| compound | symmetry | case | method | formation energy [eV] |
|---|---|---|---|---|
| monoclinic ordered PbTe0.5S2.5 | C2/c | neutral vacancy on the sulfur sublattice (V_S), sulfur chemical potential at its upper limit | ML-r²SCAN+rVV10 | 0.49 |
| AgInS2 | P-4m2 | neutral Ag vacancy, Ag-rich | ML-DFT (r2SCAN) | 0.90 |
| tetragonal ordered Hf0.5Ti0.5C | P4/mmm | neutral vacancy on the carbon sublattice (V_C), carbon chemical potential at its upper limit | ML-DFT (r2SCAN) | 0.67 |
| Ag2InAlTe4 | I-4 | neutral Te vacancy, Te-rich | ML-r²SCAN+rVV10 | 2.32 |